Estimates, from a fitted model

Table. ML-estimated band gap [eV].
KCoTe<sub>2</sub>O<sub>6</sub> | 3.15
MgCs<sub>2</sub>Br<sub>4</sub> | 6.05
ZrHfSe<sub>4</sub> | 1.05
CsB<sub>3</sub>Pd<sub>2</sub>O<sub>7</sub> | 2.22
NbRb<sub>6</sub>CsS<sub>8</sub> | 2.62
Ga<sub>0.8</sub>Sb<sub>1.2</sub>Te<sub>2.73</sub>S<sub>0.27</sub> | 0.54
Ba<sub>0.97</sub>Zn<sub>0.03</sub>Te<sub>2</sub> | 1.19
tetragonal WDySeO (P4/nmm) | 0.93
Al<sub>0.92</sub>In<sub>0.08</sub>As<sub>0.75</sub>Sb<sub>0.25</sub> | 1.74
Bi<sub>2</sub>B<sub>2.94</sub>Mn<sub>0.06</sub>HO<sub>8</sub> | 2.89
orthorhombic WNbO<sub>4</sub> (Cmmm) | 0.94
Ba2Mn0.75Zn0.25Ag1.86Se2O2 | 1.34
S<sub>3</sub>Mo<sub>2</sub>O<sub>12</sub> | 2.93
Bi<sub>4</sub>Ga<sub>3</sub>GdO<sub>12</sub> | 3.29
AlAgSiSe<sub>4</sub> | 2.90
tetragonal Sr<sub>3</sub>Cu<sub>2</sub>Cl<sub>2</sub>O<sub>4</sub> (I4/mmm) | 1.45
ZnCu<sub>1.96</sub>Ag<sub>0.04</sub>SiS<sub>4</sub> | 3.06
NaGeP | 1.25
TlSiTe<sub>3</sub> | 0.93
Hg<sub>2</sub>Ca<sub>6</sub>Ba<sub>2</sub>S<sub>5</sub>Se<sub>5</sub> | 2.59
Mg<sub>3</sub>Cs<sub>2</sub>Te<sub>4</sub> | 3.22
Na<sub>2</sub>Be<sub>4</sub>B<sub>3.98</sub>Sr<sub>0.02</sub>O<sub>11</sub> | 6.89
Ta<sub>0.05</sub>Nb<sub>0.95</sub>GaO<sub>4</sub> | 4.24
BiCaBrO<sub>2</sub> | 3.45
CaHfO<sub>0.2</sub>S<sub>2.8</sub> | 2.40
EuAg0.5Cu1.5GeS4 | 2.26
Cu<sub>1.7</sub>Ag<sub>0.3</sub>ZnSnS<sub>4</sub> | 1.48
orthorhombic NaScS<sub>0.01</sub>Se<sub>1.99</sub>O<sub>6</sub> (Pnma) | 5.54
CuCePbS<sub>3</sub> | 1.40
Fe1.03Se0.32Te0.68 | 0.53
Nb<sub>0.5</sub>Re<sub>0.5</sub>O<sub>1.92</sub> | 0.92
Zn<sub>4.8</sub>GaSn<sub>0.2</sub>O<sub>7</sub> | 3.09